These calculated values have been blurred a little, so none is exact.

For a vacant N site neighboring Hf at the Al position (VN–HfAl) in aluminum nitride (remark: Hf_Al–v_N(+4) may not be converged; at or just beyond a band edge in HSE06), the approximate DFT-r2SCAN transition level above valence band (+4/+3) is about -0.63 eV.
For reference, the approximate DFT-r2SCAN segregation energy (from the interior of In0.5Ga0.5P) for substitutional Be on the Ga or In site at the In0.5Ga0.5P/GaAs(001) heterointerface (1.56×10¹⁴ per cm²) is about -0.22 eV.
In approximate DFT-r2SCAN, the segregation energy (from the interior of In0.5Al0.5P) associated with Mg in place of Al, Ga or In at the interface of In0.5Al0.5P on In0.5Ga0.5P(001) (0.78×10¹⁴ per cm²) is about -0.14 eV.
The metastable transition level below conduction band (+2/+1) obtained with approximate DFT-HSE06 for a vacant O site neighboring F at the O position (VO–FO) in sinoite (disilicon dinitride oxide) is 6.05 eV.
Q: What is the approximate DFT-HSE06 migration barrier (in all three dimensions) for diffusion of In-site Sc via In vacancies in indium phosphide (-3 charge state)? A: about 1.63 eV.
[approximate r²SCAN+rVV10] The work of separation for anti-ThCr2Si2-type Gd2BiO2(101) on trigonal Sb2Te(0001) is 0.47 J/m².
Modelling a Ga0.25Al0.75N/GaN heterostructure on a (0001) AlN substrate with approximate HSE06 + spin-orbit coupling, one finds that the electron barrier from the first layer into the second is about -0.91 eV.
The approximate r²SCAN with HSE06 band edges data give the hole barrier for Pb on ZnS(110) (remark: this method failed a lab check: a barrier's change between two contacts on one III–V crystal; this method failed a lab check: a barrier's change between two nitrides or other such compounds on Si or Ge) as about 1.8 eV.
The segregation energy per defect for a Σ13(134) W grain boundary with H at interstitial site 2, according to approximate DFT-r2SCAN, is about -1.2 eV.
The electron barrier for Cu(001)/α-cristobalite-structured SiO2(101), according to approximate r²SCAN+rVV10 with HSE06 band edges, is about 3.74 eV.
The predicted solute-vacancy binding energy (positive if they attract) for diffusion of Ag-site Pd via Ag vacancies in silver, using approximate DFT-r2SCAN, is about -0.02 eV.
System: Nb(110) on In2O3(110) (bixbyite structure); functional: approximate r²SCAN+rVV10 with HSE06 band edges; electron barrier: about -0.33 eV.
We report the approximate DFT-HSE06 segregation energy (from the interior of Al0.25Ga0.75As) for substitutional B on the Al or Ga site at the Al0.25Ga0.75As/GaAs(001) heterointerface (1.56×10¹⁴ per cm²) as about -0.1 eV.
Property: energy relative to the main interface site (in place of Si, in the sixth atomic layer of Si); system: Bi replacing Ge or Si at the interface between Si0.75Ge0.25 and the Si(001) substrate (1.69×10¹⁴ per cm²) (remark: the alloy is an ordered stand-in); approximate DFT-r2SCAN value: 0.0 eV.
The table lists the approximate HSE06 + spin-orbit coupling segregation energy from the bulk for the Se-doped a-Ti0.50(Si,Ge)0.50/Si0.5Ge0.5 contact (wide-cell sample 3, dopant on Ge site 5 in plane 4, with 1 Ge and 3 Si neighbors) as -1.6 eV.
